Estimates, from a fitted model

# ML-estimated electron effective mass m_e* [m0]; ML-estimated volume per atom [Å³]; ML-estimated band-gap energy [eV]; ML-estimated bulk modulus B [GPa]
Na0.95Rb0.05LuS2, 0.57 22 4.0 51
Pb0.98Eu0.02Te, 0.057 33 0.35 41.0
Cd1.15In1.7Sn0.138Ti0.012O4, 0.222 13.3 3.2 156
Yb2BeS4, 4.04 21 2.5 76
PtCeCa2O6, 11.2 12.8 2.2 142
LiRbIBr, 0.352 35 5.6 14.6
PdBr, 0.80 23 1.3 32.1
In5LiS8, 0.236 22 2.2 65
NiCuO2 (Pmna), 2.73 9.9 1.7 146
GaNa3Ba3Sb3As, 0.302 33 0.8 29.6
Cd0.95In1.1Ni0.5Sn0.45O4, 0.218 12.4 2.5 166
As2In6K3SbSe10, 0.260 30 1.8 19.6
Cu1.15In1.1Al0.6Ti0.15O4, 2.07 10.9 2.5 172
BiTePbI3, 0.241 39 0.9 17.9
Al2BaS4 (Fd-3m), 0.63 25 4.8 38.3
Cd1.15In1.7Ge0.1455Hf0.0045Te4, 0.133 34 1.2 27.6